# Predictions of a model fitted to DFT for materials that may not exist (not calculations)

When O7Si2Sm2 (Im-3m, #229) is calculated with ML-r²SCAN (remark: without LO-TO splitting), the highest optical phonon frequency at Γ is 902 1/cm.
We ran ML-r²SCAN+U on CdCsHO8P2Rb2 (P-1, #2) (remark: without LO-TO splitting) and found that its highest optical phonon frequency at Γ is 2217 1/cm.
We ran ML-r²SCAN+rVV10 on Al3AsS3 (Pc, #7) (remark: without LO-TO splitting) and found that its highest optical phonon frequency at Γ is 499 1/cm.
When Ca3GaB6PO12 (R3m) is calculated with ML-r²SCAN (remark: without LO-TO splitting), the highest optical phonon frequency at Γ is 1291 1/cm.
When ZnH5C2SeN5O3 (Cc, #9) is calculated with ML-r²SCAN (remark: without LO-TO splitting), the highest optical phonon frequency at Γ is 3654 1/cm.
When ClEuO (P4/nmm, #129) is calculated with ML-r²SCAN+rVV10 (remark: without LO-TO splitting), the highest optical phonon frequency at Γ is 488 1/cm.
We ran ML-r²SCAN on ZnSiN2 (Pmc21) (remark: without LO-TO splitting) and found that its highest optical phonon frequency at Γ is 918 1/cm.
We ran ML-r²SCAN on BaSrGd2Y2O8 (P-1) (remark: without LO-TO splitting) and found that its highest optical phonon frequency at Γ is 606 1/cm.
When Ca3IrTe6 (R-3) is calculated with ML-r²SCAN (remark: without LO-TO splitting), the highest optical phonon frequency at Γ is 212 1/cm.
We ran ML-r²SCAN on InO6Y2 (P21/c, #14) (remark: without LO-TO splitting) and found that its highest optical phonon frequency at Γ is 848 1/cm.
We ran ML-r²SCAN on AlCMn3 (Pm-3m, #221) (remark: without LO-TO splitting) and found that its highest optical phonon frequency at Γ is 664 1/cm.
We ran ML-r²SCAN+rVV10 on Cs2ReBr6 (Fm-3m) (remark: without LO-TO splitting) and found that its highest optical phonon frequency at Γ is 224 1/cm.
We ran ML-r²SCAN on Ge4NiPd3 (P21/m, #11) (remark: without LO-TO splitting) and found that its highest optical phonon frequency at Γ is 259 1/cm.
We ran ML-r²SCAN on ClFSr (P4/nmm, #129) (remark: without LO-TO splitting) and found that its highest optical phonon frequency at Γ is 312 1/cm.
When LiSnP (R-3m) is calculated with ML-r²SCAN (remark: without LO-TO splitting), the highest optical phonon frequency at Γ is 349 1/cm.
When Be2LiMg6S9Tl (P-1, #2) is calculated with ML-r²SCAN (remark: without LO-TO splitting), the highest optical phonon frequency at Γ is 552 1/cm.
When As3Ba2Pa (C2/m, #12) is calculated with ML-r²SCAN+rVV10 (remark: without LO-TO splitting), the highest optical phonon frequency at Γ is 184 1/cm.
We ran ML-HSE06 on Al2GeO7Si (P1, #1) (remark: without LO-TO splitting) and found that its highest optical phonon frequency at Γ is 1016 1/cm.
We ran ML-r²SCAN on O2RbSc (R-3m, #166) (remark: without LO-TO splitting) and found that its highest optical phonon frequency at Γ is 535 1/cm.
We ran ML-r²SCAN+rVV10 on Ca2Ge3O8 (R-3m, #166) (remark: without LO-TO splitting) and found that its highest optical phonon frequency at Γ is 721 1/cm.
When AlBe2CuMgO5 (P-1, #2) is calculated with ML-r²SCAN (remark: without LO-TO splitting), the highest optical phonon frequency at Γ is 894 1/cm.
When Ba2HfO6Sr2 (P-1, #2) is calculated with ML-r²SCAN (remark: without LO-TO splitting), the highest optical phonon frequency at Γ is 615 1/cm.
We ran ML-r²SCAN+U on Cl6FeRh (R-3, #148) (remark: without LO-TO splitting) and found that its highest optical phonon frequency at Γ is 342 1/cm.
We ran ML-r²SCAN+rVV10 on C8H10CoN4O6Se2 (P-1, #2) (remark: without LO-TO splitting) and found that its highest optical phonon frequency at Γ is 3554 1/cm.
When AgAuCdLuS4 (P2/m, #10) is calculated with ML-HSEsol (remark: without LO-TO splitting), the highest optical phonon frequency at Γ is 355 1/cm.
We ran ML-r²SCAN on CrW2TeO12 (P1) (remark: without LO-TO splitting) and found that its highest optical phonon frequency at Γ is 1026 1/cm.
When Al4CaO8Sr (Pc, #7) is calculated with ML-r²SCAN (remark: without LO-TO splitting), the highest optical phonon frequency at Γ is 927 1/cm.
When NTa4Zr (P-3m1, #164) is calculated with ML-r²SCAN (remark: without LO-TO splitting), the highest optical phonon frequency at Γ is 520 1/cm.
We ran ML-r²SCAN on IrLi4O6Rh (C2, #5) (remark: without LO-TO splitting) and found that its highest optical phonon frequency at Γ is 649 1/cm.
When F4LuOSc (P4/nmm, #129) is calculated with ML-r²SCAN (remark: without LO-TO splitting), the highest optical phonon frequency at Γ is 660 1/cm.
When B4In2NpO15Tl2 (Pc, #7) is calculated with ML-r²SCAN (remark: without LO-TO splitting), the highest optical phonon frequency at Γ is 1291 1/cm.
We ran ML-r²SCAN on K3S8Sc3Zr (R-3m, #166) (remark: without LO-TO splitting) and found that its highest optical phonon frequency at Γ is 343 1/cm.